Machine-learning estimates for real and hypothetical materials.

formula, space group, functional, remark, log moment slope with log volume
ScLaAgFeO6, Pc, ML-r2SCAN+U, -, 0.22
cubic CuP3, #204, ML-r2SCAN, -, 2.03
hexagonal perovskite rubidium nickel trichloride, -, ML-r2SCAN+U+rVV10, -, 0.04
monoclinic H16O8V7Zn, #4, ML-r2SCAN+U+rVV10, -, 0.28
Ca8CuGa2, C2/m, ML-r2SCAN, -, 0.83
triclinic Cd6Fe5O15, #1, ML-r2SCAN+U, -, 0.14
trigonal CaCoO6Te, #163, ML-r2SCAN, -, 0.48
cubic GeIrMnZn, #216, ML-r2SCAN, -, 0.70
CuTe4As12, Im-3, ML-r2SCAN, -, 1.67
YCrMnSi2, I-4m2, ML-r2SCAN, -, 0.94
monoclinic MoO3Ra, #11, ML-r2SCAN+U, -, 0.48
tetragonal ordered Ba2Sr0.25Ca0.75MnO6, #115, ML-r2SCAN+U, -, 0.38
orthorhombic FeGe4NdSn7, #59, ML-r2SCAN, 4f moments left out, 2.82
tetragonal AgCu2Sc3, #123, ML-r2SCAN, -, 0.18
rhombohedral Mn2Ni3, #166, ML-r2SCAN, -, 0.60
monoclinic NiO10P2Ti2, #14, ML-r2SCAN+U, -, 0.00
tetragonal CoCuPd6, #123, ML-r2SCAN, -, 0.38
tetragonal Cr8La7N7SeSr, #107, ML-r2SCAN+rVV10, -, 0.84
orthorhombic AsCaIr, #63, ML-r2SCAN, -, 2.70
monoclinic H2Na3O6Os, #11, ML-r2SCAN, -, 0.07
orthorhombic manganese(II) selenate (MnSeO4), #62, ML-r2SCAN+U, -, 0.05
cubic Cu2GaLa8Pd3, #217, ML-r2SCAN, -, 3.26
tetragonal CoO7V2, #123, ML-r2SCAN+U, -, 0.47
cubic Ir4PdZn, #216, ML-r2SCAN, -, 6.61
Ce2DyTaO6, I4/mmm, ML-r2SCAN+U, 4f moments left out, 0.29
tetragonal NiO4Ti, #109, ML-r2SCAN+U, -, 1.47
orthorhombic CuNbS4W, #74, ML-r2SCAN, -, 2.84
trigonal F6FePdZn, #163, ML-r2SCAN+U, -, 0.05
CeRuGe5, C2/c, ML-r2SCAN, -, 1.86
tetragonal Al2CoFe3Ir3, #107, ML-r2SCAN, -, 0.52
trigonal Mn8O16Sn, #164, ML-r2SCAN+rVV10, -, 0.33
Mn2Se4Si olivine, -, ML-r2SCAN, -, 0.14